Estimated by a model fitted to DFT

According to ML-estimated r2SCAN+rVV10, rhodium(100) on CsAuCl3(001) (remark: this method failed a lab check: work of separation) has a work of separation W_sep of 0.4 J/m². At the ML-estimated r2SCAN+rVV10 level, Fm-3m Cu(100) on Pm-3n Mo3Si(111) shows a work of separation W_sep of 3.5 J/m². At the ML-estimated r2SCAN+rVV10 level, calcium hexafluoroplatinate (01-12) on ScAl3N4(010) [wurtzite (11-20)] shows a work of separation W_sep of 2 J/m². According to ML-estimated r2SCAN+rVV10, dimolybdenum boride (001) on zinc aluminum selenide (100) (remark: this method failed a lab check: work of separation) has a work of separation W_sep of 2 J/m². At the ML-estimated r2SCAN+rVV10 level, I4/mcm Ta5Si3(110) on Fm-3m La(111) shows a work of separation W_sep of 3.1 J/m². According to ML-estimated r2SCAN+rVV10, monoclinic molybdenum dioxide (10-1) on lithium fluoride (100) (remark: this method failed a lab check: work of separation) has a work of separation W_sep of 0.2 J/m². According to ML-estimated r2SCAN+rVV10, V3B2(110) on PdCoO2(01-12) has a work of separation W_sep of 4.4 J/m². At the ML-estimated r2SCAN+rVV10 level, trititanium aluminide (0001) on aluminum arsenate (0001) (remark: this method failed a lab check: work of separation) shows a work of separation W_sep of 3.7 J/m². At the ML-estimated r2SCAN+rVV10 level, I4/mcm CuAl2(110) on Cmcm CrB(021) shows a work of separation W_sep of 4.6 J/m². According to ML-estimated r2SCAN+rVV10, P4/mmm TaRu(111) on P4/nmm Bi2OS2(001) (remark: this method failed a lab check: work of separation) has a work of separation W_sep of 2.5 J/m². According to ML-estimated r2SCAN+rVV10, titanium nickel tin (110) on Si2CN4(100) has a work of separation W_sep of 1.7 J/m². According to ML-estimated r2SCAN+rVV10, Cs2Se3(110) on bismuth trifluoride (101) has a work of separation W_sep of 0.6 J/m².